Estimates for ideal, clean interfaces

[ML-estimated r²SCAN+rVV10] orthorhombic CaZrO₃(001)/tetragonal ZnSnP₂(110): W_sep = 1.2 J m-2
[ML-estimated r²SCAN+rVV10] bcc Mo(110)/cubic SrTiO₃(100) (remark: this method failed a lab check: work of separation): W_sep = 2.2 J m-2